{"compound": "tetragonal BaNi2P2", "space_group": "I4/mmm, No. 139", "method": "ML-r2SCAN", "absorptive part of the interband relative permittivity at 1.5 eV": 7.3}
{"compound": "triclinic ZrTa10Ti6MnAl5", "space_group": "P1, No. 1", "method": "ML-r2SCAN", "absorptive part of the interband relative permittivity at 1.5 eV": 30.9}